Predictions of a model fitted to DFT for real and hypothetical materials (not calculations).

* rhombohedral Tl₄Sb₄TeS₇ (R3m): ML-DFT-r2SCAN max. longitudinal piezo voltage constant g 55 mV m/N
* orthorhombic VO(PtO₄) (Pnma): ML-r2SCAN+U bandwidth of the spin-wave dispersion 108 meV
* InFe2Bi3O9 (C2/c): ML-DFT-r2SCAN pressure coefficient of the band gap dE_g/dP -6 meV/GPa
* SrMgPtGa2 (P4mm): ML-DFT-r2SCAN longitudinal wave velocity 3.76 km s⁻¹
* orthorhombic ZnCo(AsO₄)₂ (Cmcm), at 300 K: ML-r2SCAN+U Wigner coherence term as a percentage of total κL 7.8
* Pt2CaSi2 (I4/mmm): ML-DFT-r2SCAN lowest Drude plasma frequency 4.24 eV
* MnPdNi2 (I4/mmm): ML-DFT-r2SCAN optical absorption per unit volume of a small spherical particle in water between 700 and 1350 nm 4.66 μm²/μm³
* rhombohedral P₁₄H₈Br₂O₂ (R3): ML-r2SCAN+rVV10 gap to the next-higher conduction band 0.09 eV